Estimated by a model fitted to DFT

Calculations on an orthorhombic Nb5B6(010)/orthorhombic ZrPtGe(001) junction with estimated r2SCAN+rVV10 yield a work of separation of 4.1 J/m².
Calculations on a monoclinic TaAs2(20-1)/γ-Ca2GeO4(100) junction with estimated r2SCAN+rVV10 (remark: this method failed a lab check: work of separation) yield a work of separation of 0.6 J/m².
Calculations on a tetragonal TiH2(101)/cubic HfRu(111) junction with estimated r2SCAN+rVV10 yield a work of separation of 3.1 J/m².
Calculations on a Pu2C3-type Y2C3(110)/β-ZrMo2O8(001) junction with estimated r2SCAN+rVV10 (remark: this method failed a lab check: work of separation) yield a work of separation of 2.9 J/m².
Calculations on the Ce(111)/N-terminated Ta2N(−12−11) interface with estimated r2SCAN+rVV10 (remark: this method has passed no lab check, and failed one on pairs that react) yield a work of separation of 3.3 J/m².
With estimated r2SCAN+rVV10, we obtain for a CrB-type TaB(001)/tetragonal Mo3B2(110) junction a work of separation of 6.4 J/m².
Calculations on a cubic BaMoO3(111)/hexagonal BaAg5(0001) junction with estimated r2SCAN+rVV10 yield a work of separation of 1.9 J/m².
Calculations on a cubic YSe(100)/rhombohedral MoB2(01-12) junction with estimated r2SCAN+rVV10 yield a work of separation of 2.2 J/m².
Calculations on a trigonal Pr2O3(0001)/rhombohedral YOF(0001) junction with estimated r2SCAN+rVV10 yield a work of separation of 1.4 J/m².
Calculations on P4/mmm NbRu(111) on C2/m Ni3Sn4(20-1) with estimated r2SCAN+rVV10 yield a work of separation of 3.6 J/m².
Calculations on a hexagonal NiSb(0001)/hexagonal Ti2GaC(0001) junction with estimated r2SCAN+rVV10 yield a work of separation of 4.1 J/m².
Calculations on Pm-3m YMg(110) on Fd-3m LuRh2(110) with estimated r2SCAN+rVV10 yield a work of separation of 3.6 J/m².
Calculations on a Co2Si-type Ni2Ge(001)/trigonal Ta2C(10-10) junction with estimated r2SCAN+rVV10 yield a work of separation of 5.2 J/m².
Calculations on the Pb(001)/BeO(10−10) interface with estimated r2SCAN+rVV10 (remark: this method failed a lab check: a work of adhesion's change between two substrates) yield a work of separation of 0.4 J/m².
Calculations on a fcc Cu(100)/rhombohedral Bi(01-15) junction with estimated r2SCAN+rVV10 yield a work of separation of 1.6 J/m².
With estimated r2SCAN+rVV10, we obtain for an orthorhombic AlGaN2(010) [wurtzite (10-10)]/monoclinic ScNbO4(010) junction a work of separation of 1.7 J/m².
With estimated r2SCAN+rVV10, we obtain for an orthorhombic NiSi(011)/trigonal La2O2S(01-11) junction (remark: this method failed a lab check: work of separation) a work of separation of 1.5 J/m².
With estimated r2SCAN+rVV10, we obtain for Cmcm InI(010) on P2/c ScNbO4(11-1) a work of separation of 0.4 J/m².
Calculations on a bcc Cr(100)/rhombohedral Ba3Nb2O8(0001) junction with estimated r2SCAN+rVV10 (remark: this method failed a lab check: work of separation) yield a work of separation of 0.5 J/m².
Calculations on P-3m1 Ge2As2Te5(0001) on R3m MoS2(0001) with estimated r2SCAN+rVV10 yield a work of separation of 0.3 J/m².
With estimated r2SCAN+rVV10, we obtain for an orthorhombic CoGe2(201)/B2 LiTl(110) junction a work of separation of 1.5 J/m².
With estimated r2SCAN+rVV10, we obtain for Pm-3n Mo3Si(110) on I4/mmm NbGa3(112) a work of separation of 4 J/m².
With estimated r2SCAN+rVV10, we obtain for a L12 VRh3(100)/trigonal V6C5(0001) junction a work of separation of 5.9 J/m².
Calculations on a tetragonal Hf3Ge2(110)/tetragonal Mo5Si3(100) junction with estimated r2SCAN+rVV10 yield a work of separation of 4.2 J/m².
Calculations on I4/mmm In(101) on R-3m NaErS2(10-14) with estimated r2SCAN+rVV10 (remark: this method failed a lab check: work of separation) yield a work of separation of 0.6 J/m².
With estimated r2SCAN+rVV10, we obtain for an orthorhombic FeP2(010)/cubic Cu3TaS4(110) junction a work of separation of 0.9 J/m².
With estimated r2SCAN+rVV10, we obtain for a body-centered cubic V(110)/hexagonal LiPd(10-11) junction a work of separation of 3.2 J/m².
Calculations on a body-centered cubic K(110)/rhombohedral Bi2Se3(0001) junction with estimated r2SCAN+rVV10 (remark: this method failed a lab check: work of separation) yield a work of separation of 0.9 J/m².
With estimated r2SCAN+rVV10, we obtain for a face-centered cubic Al(110)/cubic ErSb(100) junction a work of separation of 1 J/m².
Calculations on a hexagonal LaZn5(10-10)/zircon-type TaBO4(110) junction with estimated r2SCAN+rVV10 (remark: this method failed a lab check: work of separation) yield a work of separation of 1.7 J/m².
With estimated r2SCAN+rVV10, we obtain for Fm-3m TaN(100) on R-3m Bi4Se3(0001) a work of separation of 1.2 J/m².
With estimated r2SCAN+rVV10, we obtain for a hexagonal MnBi(10-10)/orthorhombic LaYO3(001) junction (remark: this method failed a lab check: work of separation) a work of separation of 1.3 J/m².